Estimates for ideal, clean interfaces

ML-r²SCAN+rVV10 run on orthorhombic Ir2Si(001) on a hexagonal WC(10-11) substrate finished: work of separation = 4.7 J/m²
ML-r²SCAN+rVV10 run on trigonal Rb2PtC2(10-10) on a monoclinic HfSe3(001) substrate finished: work of separation = 0.4 J/m²
ML-r²SCAN+rVV10 run on cubic TiRe(100) on a cubic TaN(100) substrate finished: work of separation = 7 J/m²
ML-r²SCAN+rVV10 run on cubic CoSi(110) on a monoclinic CuAl(11-2) substrate finished: work of separation = 3 J/m²
ML-r²SCAN+rVV10 run on tetragonal MnPd(110) on a cubic Pt(111) substrate finished: work of separation = 4.1 J/m²
ML-r²SCAN+rVV10 run on Fm-3m CaS(100) on P21/m HfSe3(101) finished: work of separation = 0.3 J/m²
ML-r²SCAN+rVV10 run on cubic CuAu3(100) on a cubic NdHg(100) substrate finished: work of separation = 3.1 J/m²
ML-r²SCAN+rVV10 run on P63/mmc Os(10-10) on Pnma PtSi(100) finished: work of separation = 4.1 J/m²
ML-r²SCAN+rVV10 run on hexagonal Sc2O2S(0001) on a tetragonal TbVO4(100) substrate finished: work of separation = 1.1 J/m²
ML-r²SCAN+rVV10 run on interface between Cr(110) and X2 oxyorthosilicate-type Y2SiO5(−111) (remark: this method failed a lab check: a work of adhesion's change between two substrates) finished: work of separation = 1.6 J/m²
ML-r²SCAN+rVV10 run on interface between TiAl(101) and WC-terminated ζ-Fe2N-type W2C(110) (remark: this method has passed no lab check, and failed one on pairs that react) finished: work of separation = 4.1 J/m²
ML-r²SCAN+rVV10 run on monoclinic LuTaO4(010) on a monoclinic Zn3Mo2O9(001) substrate finished: work of separation = 1.3 J/m²
ML-r²SCAN+rVV10 run on P63/mmc TaS2(0001) on I4/mmm Sr4P2O(101) (remark: this method failed a lab check: work of separation) finished: work of separation = 1.1 J/m²
ML-r²SCAN+rVV10 run on cubic YMg(100) on a cubic Ca(111) substrate finished: work of separation = 1.3 J/m²
ML-r²SCAN+rVV10 run on cubic ZnS(100) on a rhombohedral InF3(10-14) substrate finished: work of separation = 1.7 J/m²
ML-r²SCAN+rVV10 run on interface between CuAu(101) and N-terminated ε-Fe2N-type Ta2N(11−21) (remark: this method has passed no lab check, and failed one on pairs that react) finished: work of separation = 2 J/m²